Machine-learning estimates for real and hypothetical materials (not simulated directly):

Compound & Space group & Method & ρλ [×10⁻¹⁶ Ω m²] \\
\hline
Sr$_3$Y$_{29}$Al & Pm, No. 6 & ML-r2SCAN meta-GGA & 64 \\